crystal	functional	remark	result
InGaP (12.5% In)/InAlAs (43.75% In) heterostructure, coherently strained to (001)-oriented GaAs	ML-HSE06 + SOC	this method failed a lab check	valence band lineup (In0.125Ga0.875P measured from In0.4375Al0.5625As) -0.2 eV
Zn0.625Cd0.375S0.625Se0.375/Ge heterostructure, coherently strained to (001)-oriented GaAs	ML-HSE06 + SOC	this method failed a lab check	valence band lineup (Zn0.625Cd0.375S0.625Se0.375 measured from Ge) -1.7 eV
GaAs/SiSn (3.125% Sn) heterostructure, coherently strained to (001)-oriented CdTe	ML-HSE06 + SOC	this method failed a lab check	valence band lineup (GaAs measured from Si0.96875Sn0.03125) 0.0 eV
InGaAs (12.5% In)/InAlP (81.25% In) heterostructure, coherently strained to (001)-oriented In0.0625Al0.875Ga0.0625As	ML-HSE06 + SOC	this method failed a lab check	valence band lineup (In0.125Ga0.875As measured from In0.8125Al0.1875P) 0.5 eV
Zn0.5625Cd0.4375Se/ZnSe0.6875Te0.3125 on Zn0.625Cd0.375Se(001)	ML-HSE06 + SOC	this method failed a lab check	valence band lineup (Zn0.5625Cd0.4375Se measured from ZnSe0.6875Te0.3125) -0.4 eV
In0.6875Ga0.3125As0.8125P0.1875/InAs heterostructure, coherently strained to (001)-oriented AlAs	ML-HSE06 + SOC	this method failed a lab check	valence band lineup (In0.6875Ga0.3125As0.8125P0.1875 measured from InAs) -0.2 eV
Cd0.3125Mg0.6875S/In0.125Ga0.875As on In0.25Al0.75As(001)	ML-HSE06 + SOC	this method failed a lab check	valence band lineup (Cd0.3125Mg0.6875S measured from In0.125Ga0.875As) -2.0 eV
InAs/In0.4375Al0.4375Ga0.125As heterostructure, coherently strained to (001)-oriented GaSb	ML-HSE06 + SOC	this method failed a lab check	valence band lineup (InAs measured from In0.4375Al0.4375Ga0.125As) 0.0 eV
InGaAs (81.25% In)/In0.5Al0.5As0.125P0.875 heterostructure, coherently strained to (001)-oriented In0.625Al0.375As	ML-HSE06 + SOC	this method failed a lab check	valence band lineup (In0.8125Ga0.1875As measured from In0.5Al0.5As0.125P0.875) 0.5 eV
GaAs/In0.8125Al0.1875As0.875P0.125 on In0.75Al0.25As(001)	ML-HSE06 + SOC	this method failed a lab check	valence band lineup (GaAs measured from In0.8125Al0.1875As0.875P0.125) 0.4 eV
AlP/GaAsP (62.5% P) heterostructure, coherently strained to (001)-oriented GaAs	ML-HSE06 + SOC	this method failed a lab check	valence band lineup (AlP measured from GaAs0.375P0.625) -0.7 eV
In0.375Ga0.625As0.8125Sb0.1875/GaAs heterostructure, coherently strained to (001)-oriented InP	ML-HSE06 + SOC	this method failed a lab check	valence band lineup (In0.375Ga0.625As0.8125Sb0.1875 measured from GaAs) 0.0 eV